Surrogate-model predictions

Q: What does ML-predicted r2SCAN+rVV10 give for a film of hexagonal Hf(0001) on tetragonal TiSb2(112)?
A: The work of separation is 3.29 J/m².

Q: What does ML-predicted r2SCAN+rVV10 give for P63/mmc Nb4AlC3(0001) on Fm-3m HfB12(100)?
A: The work of separation is 4.84 J/m².

Q: What does ML-predicted r2SCAN+rVV10 give for a film of hexagonal MoC(10-10) on trigonal IrGe4(10-11)?
A: The work of separation is 2.35 J/m².

Task: estimate the ML-predicted r2SCAN+rVV10 result for Fd-3m Pd13Te3(111) on Cmcm CaAg(010).
Answer: work of separation 2.9 J/m²

Q: What does ML-predicted r2SCAN+rVV10 give for a film of rutile-type IrO2(110) on L12 PaIr3(100)?
A: The work of separation is 3.85 J/m².

Q: What does ML-predicted r2SCAN+rVV10 give for a CuAu(101)/Si-terminated RuSi(111) (caesium chloride type) stack (remark: this method has passed no lab check, and failed one on pairs that react)?
A: The work of separation is 2.74 J/m².

Task: estimate the ML-predicted r2SCAN+rVV10 result for a film of monoclinic Te2O5(100) on t-HfO2(100).
Answer: work of separation 1.14 J/m²

Task: estimate the ML-predicted r2SCAN+rVV10 result for a film of cubic GaN(111)B on trigonal SrMg2N2(0001).
Answer: work of separation 2.78 J/m²

Task: estimate the ML-predicted r2SCAN+rVV10 result for a film of cubic RuAl(110) on orthorhombic Mo2C(101).
Answer: work of separation 4.32 J/m²

Task: estimate the ML-predicted r2SCAN+rVV10 result for Fm-3m CaTe(100) on P42/mnm MgF2(110).
Answer: work of separation 0.56 J/m²

Task: estimate the ML-predicted r2SCAN+rVV10 result for a film of scheelite-type CaZnF4(001) on cubic BN(100).
Answer: work of separation 2.72 J/m²

Q: What does ML-predicted r2SCAN+rVV10 give for a film of orthorhombic MgGeN2(100) on hexagonal GaN(10-10)?
A: The work of separation is 4.04 J/m².

Q: What does ML-predicted r2SCAN+rVV10 give for Fm-3m Li2O(111) on F-43m GaAs(110)?
A: The work of separation is 0.3 J/m².

Q: What does ML-predicted r2SCAN+rVV10 give for a film of cubic TbHg(111) on tetragonal TmOI(001) (remark: this method failed a lab check: work of separation)?
A: The work of separation is 1.01 J/m².

Task: estimate the ML-predicted r2SCAN+rVV10 result for Fd-3m Ca2Nb2O7(110) on Fd-3m Y2Ti2O7(110).
Answer: work of separation 2.66 J/m²

Task: estimate the ML-predicted r2SCAN+rVV10 result for a film of orthorhombic PtGe2(101) on monoclinic Y2SiO5(20-1) (remark: this method failed a lab check: work of separation).
Answer: work of separation 1.03 J/m²